ML-r²SCAN predicts that a trigonal Ti$_6$BiTe$_2$S$_9$(20-21) slab [P-3m1, trigonal] has a surface energy γ of 0.4 J/m².

ML-r²SCAN gives Tb5NiPb3 [P63/mcm] an incompressibility of 64 GPa.